Rough figures, taken from calculations and perturbed at random

Calculations on a Ta atom occupying a Hf site next to an Y_Hf substitution in m-HfO2 with approximate HSE06 yield a +1/0 level relative to the VBM of 0.94 eV.
Calculations on C at a N site paired with the B vacancy in BN in F-43m with approximate HSE06 (remark: C_N–v_B(-3) may not be converged; C_N–v_B can rearrange into a lower defect) yield a location of ε(-2/-3) above the valence band edge of 4.05 eV.
With approximate r2SCAN, we obtain for Co_int in the +3 charge state in Ga2O3 (β-phase) (remark: r2SCAN's barrier changed by -0.31 eV from the smaller supercell to the larger, so it may not be converged in the cell's size; At the highest saddle the closed shell isn't the lowest electronic state; If the spin changes on the way, to 4 unpaired electrons, the barrier in r2SCAN in the smaller cell could be as low as 1.05 eV; In r2SCAN, in the smaller cell, this record's own spin lies at only 0.96 eV at the highest saddle of the path with 4 unpaired electrons; If the spin changes on the way, to 2 unpaired electrons, the barrier in r2SCAN could be as low as 0.83 eV; If the spin changes on the way, to 2 unpaired electrons, the barrier in HSE06 could be as low as 0.78 eV; In r2SCAN, in the smaller cell, this record's own spin lies at only 0.80 eV at the highest saddle of the path with 2 unpaired electrons) a migration barrier (along [0 1 0]) of 1.9 eV.
With approximate HSE06, we obtain for a Ga_Al substitution paired with an extra, interstitial N atom in wurtzite AlN a binding energy (positive if they attract) (Ga_Al(0) + N_i(-1) → Ga_Al–N_i(-1)) of -0.11 eV.
Calculations on a single Zn atom replacing Al in the first coordination shell of a single Ti atom replacing Al in alpha-Al2O3 with approximate HSE06 yield a transition level above valence band (+2/+1) of 0.21 eV.
With approximate HSE06, we obtain for a complex of an extra, interstitial N atom and an extra, interstitial N atom in 4H-SiC in P63mc (remark: N_i can rearrange into a lower defect) a binding energy for N_i(-1) + N_i(-1) → N_i–N_i(-2) of 0.72 eV.
Calculations on the first-neighbour pair formed by one Y atom in place of a host Zr atom and substitutional C on the O site in Hf0.5Zr0.5O2 in hafnia's polar orthorhombic form, with Hf and Zr in alternate (001) planes with approximate HSE06 yield a transition level above valence band (-2/-3) of 3.51 eV.
Calculations on F substituting for O with a vacancy left by a missing Ge atom as its nearest neighbour in tetragonal GeO2 with approximate HSE06 (remark: F_O–v_Ge(+1) can rearrange into a lower defect; the host may rearrange around F_O–v_Ge(+1); F_O–v_Ge can rearrange into a lower defect; v_Ge(0) can rearrange into a lower defect; the host may rearrange around v_Ge(0); v_Ge can rearrange into a lower defect) yield a pair binding energy (F_O(+1) + v_Ge(0) → F_O–v_Ge(+1)) of 1.43 eV.
Calculations on the Si_Ga-F_i pair in α-GaN with approximate HSE06 (remark: Si_Ga–F_i(+2) can rearrange into a lower defect; F_i can rearrange into a lower defect) yield a binding energy when E_F lies at the valence band's top of -0.31 eV.